Estimates, from a fitted model

# ML-estimated elastic stiffness constant C13 [GPa]; ML-estimated thermal conductivity κ [W/(m K)]; ML-estimated melting point [K]; ML-estimated enthalpy of formation [eV per atom]; ML-estimated shear modulus [GPa]
BaCrS₄, 23.3 1.49 1215 -1.20 13.3
Mg₀.₉₆Mn₀.₀₄H₂O₂, 8.9 12.9 995 -1.89 36.7
FeAsS₄ (I4̄, #82), 26.2 4.16 898 -0.29 20.8
La₀.₉Sm₀.₁, 16.0 8.5 1183 -0.05 15.5
LiKSeO₄, 19.4 1.61 902 -1.65 15.4
F₂ (P6₃/mmc, #194), 2.27 2.47 76.5 -0.22 3.49
PdF6, 11.6 2.58 346 -1.01 12.2
Hf₀.₄Sc₀.₆, 46.8 12.5 1722 -0.10 34.9
CeTeF, 36.5 2.12 1852 -2.94 33.9
Be₃GeF₁₀, 14.3 3.08 630 -3.21 19.8
Sc₀.₉₉Er₀.₀₁, 29.1 15.7 1762 -0.14 30.1
ZrCl₀.₉₇Br₀.₀₃O₀.₄₃, 35.3 2.25 1406 -2.28 31.9
SmS₂ (samarium disulfide), 41.0 2.06 1866 -1.99 43.8
Mo5O3, 198 13.8 1828 -0.92 98
As₉Pb₁₂O₂₀F₂₉, 30.7 1.07 859 -1.99 21.3